Machine-learning estimates, not calculations

crystal, symmetry, case, method, result
bixbyite In2O3, Ia-3, Cd on In's site next to Si on O's site, surrogate HSE06, charge-conserving binding energy for Cd_In(-1) + Si_O(+4) → Cd_In–Si_O(+3) 2.71 eV
α-quartz GeO2, -, complex of a Fe atom at an interstitial site and a Fe interstitial, estimated HSE06, pair binding energy at total charge 0 0.44 eV
cubic CaF2, -, Ba occupying one Ca site and a single Mg atom replacing Ca side by side, ML-HSE06, binding energy (Fermi level at the conduction band's bottom) 0.23 eV
A-type La2O3, -, nearest-neighbour configuration of one Ga atom in place of a host La atom and the Si-on-La substitution, ML-predicted HSE06, binding energy (positive if they attract) (Ga_La(0) + Si_La(+1) → Ga_La–Si_La(+1)) 0.41 eV
wurtzite AlN, P63mc, "Mn atom occupying an Al site paired with an extra, interstitial Al atom", ML-estimated HSE06, association energy for Mn_Al(0) + Al_i(+3) → Mn_Al–Al_i(+3) 1.24 eV
quartz (silica), "P3221, trigonal", vanadium interstitial neighboring Zr on the Si site, surrogate HSE06 hybrid DFT, E_bind (energy released on pairing) for Zr_{Si}[0] + vanadium_{i}[0] ⇌ (Zr_{Si}–vanadium_{i})[0] 0.67 eV
sphalerite ZnTe, -, Mg on the Zn site next to interstitial N, ML-HSE06, equilibrium binding energy at the valence band's top 0.3 eV
tetragonal SrTiO3, -, Ag_Sr-Li_Ti complex, estimated HSE06, binding energy for Ag_Sr(-1) + Li_Ti(-3) → Ag_Sr–Li_Ti(-4) -0.08 eV
monoclinic HfO2, -, Re on Hf's site next to S on O's site, ML-estimated HSE06, neutral complex dissociation energy 0.77 eV
cubic BN, -, F on N's site next to Mo on B's site, ML-HSE06, binding energy (positive if they attract) (F_N(+2) + Mo_B(+2) → F_N–Mo_B(+4)) -1.92 eV
"In0.5Ga0.5As, with In and Ga in alternate (001) planes (the real alloy is mostly random)", -, one F atom in place of a host As atom paired with Ba occupying one Ga site at nearest-neighbour distance, surrogate HSE06, binding energy (positive if they attract) (Ba_Ga(-1) + F_As(+2) → Ba_Ga–F_As(+1)) 1.95 eV
zinc-blende GaP, -, single P vacancy and one Se atom in place of a host P atom on neighbouring sites, ML-predicted HSE06, pair binding energy at total charge -1 0.97 eV